Machine-learning estimates for possibly hypothetical materials (not simulated directly)

ML-r2SCAN, quasi-harmonic to first order run on intermetallic HfTiTa2Zn3 [P-6m2] finished: average linear CTE at 300 K (r2SCAN) = 8.7 ppm/K
ML-r2SCAN, quasi-harmonic to first order run on intermetallic Ag8Au2Sn [C2/m] finished: average linear CTE at 300 K (r2SCAN) = 20.9 ppm/K
ML-r2SCAN, quasi-harmonic to first order run on zinc indium nitride ZnIn3N4 [P-43m] finished: average linear CTE at 300 K (r2SCAN) = 5.2 ppm/K
ML-r²SCAN run on Zr2Mn3NiRuN4 [I-42m] finished: average linear thermal expansivity at T = 300 K = 8.1 ppm/K
ML-r2SCAN, quasi-harmonic to first order run on CdPtO3 [Cmcm] finished: average linear CTE at 300 K (r2SCAN) = 6.9 ppm/K
ML-r²SCAN run on palmierite-type barium orthovanadate finished: average linear thermal expansivity at T = 300 K = 15.2 ppm/K
ML-r2SCAN, quasi-harmonic to first order run on Lu3SiSr [Pm-3m] finished: average linear CTE at 300 K (r2SCAN) = 11.5 ppm/K
ML-r2SCAN+rVV10 run on As7Ga8Sb [F-43m] finished: average linear thermal expansivity at T = 300 K = 6.4 ppm/K
ML-r2SCAN, quasi-harmonic to first order run on potassium tantalum oxide KTa3O8 [P21/c] finished: average linear CTE at 300 K (r2SCAN) = 7.7 ppm/K
ML-r2SCAN+rVV10, quasi-harmonic to first order run on As2BaSi [I-42d] finished: average linear CTE at 300 K (r2SCAN) = 12.1 ppm/K
ML-r²SCAN run on strontium platinum germanide SrPtGe2 [Cccm] finished: average linear thermal expansivity at T = 300 K = 13.0 ppm/K
ML-r2SCAN, quasi-harmonic to first order run on NCoB2 [Pmn21] finished: average linear CTE at 300 K (r2SCAN) = 5.7 ppm/K